ML-r²SCAN gives the (110) surface of MgBe8P6 (P2/c) an E_vac − E_VBM of 4.8 eV.
ML-r²SCAN gives the Ga3Al2ScSi6Se6(0001) surface (P-3m1) an E_vac − E_VBM of 5.1 eV.
ML-r²SCAN gives the (20-1) surface of KGdW2O8 (P2/m) an E_vac − E_VBM of 6.8 eV.
ML-r²SCAN predicts that the (10-2) surface of SrCuTe2 (P21/c) has an E_vac − E_VBM of 4.5 eV.
ML-r²SCAN predicts that the Al3CuO5(0001) surface (P-3m1) has an E_vac − E_VBM of 4.6 eV.
ML-r2SCAN+U+rVV10 gives the Pr4O5Te(10-10) surface (P-3m1) (remark: 4f levels left out) an E_vac − E_VBM of 4.2 eV.
ML-r2SCAN+rVV10 gives the Ga2CaTe4(100) surface (I422) an E_vac − E_VBM of 5.7 eV.
ML-r²SCAN gives the AgNaRb2Se2(011) surface (Ibam) an E_vac − E_VBM of 3.4 eV.
ML-r2SCAN+rVV10 predicts that the DyClF2(11-23) surface (R-3m) (remark: 4f levels left out) has an E_vac − E_VBM of 8.0 eV.
ML-r2SCAN+U gives the MgV2P2O8(21-1) surface (C2/c) an E_vac − E_VBM of 4.2 eV.
ML-r²SCAN gives the Ca11Si4O18S(101) surface (I4/mmm) an E_vac − E_VBM of 4.7 eV.
ML-r²SCAN gives the WSc6N8(01-18) surface (R3m) an E_vac − E_VBM of 3.9 eV.
ML-r²SCAN gives the Tl5SbI2(10-14) surface (R-3m) an E_vac − E_VBM of 4.2 eV.
ML-r2SCAN+rVV10 predicts that the FrIO2F2(210) surface (Pca21) has an E_vac − E_VBM of 7.0 eV.
ML-r²SCAN gives the VNiLi2F7(001) surface (Imma) an E_vac − E_VBM of 5.3 eV.
ML-r²SCAN predicts that the PbRbCsS3(001) surface (P-1) has an E_vac − E_VBM of 4.7 eV.
ML-r²SCAN gives the TaLi2KSi4O12(001) surface (C2) an E_vac − E_VBM of 5.1 eV.
ML-r2SCAN+rVV10 gives the LuPrO3 perovskite(102) surface (remark: 4f levels left out) an E_vac − E_VBM of 5.1 eV.
ML-r2SCAN+rVV10 predicts that the Al2MgGe2O8(001) surface (P-1) has an E_vac − E_VBM of 7.7 eV.
ML-r2SCAN+rVV10 gives the Mg3Sr2Ba4SbAsH12(010) surface (P-1) an E_vac − E_VBM of 3.4 eV.
ML-r2SCAN+rVV10 gives the sodium trichloromercurate(111) surface (Pm-3m) an E_vac − E_VBM of 7.2 eV.
ML-r2SCAN+rVV10 gives the Ga2CuAsSe2(001) surface (I-4m2) an E_vac − E_VBM of 5.0 eV.
ML-r²SCAN gives the ordered In0.2Ga0.8P(010) surface (Imm2) an E_vac − E_VBM of 5.5 eV.
ML-r²SCAN gives the Hg2TlRbS4(010) surface (I222) an E_vac − E_VBM of 6.3 eV.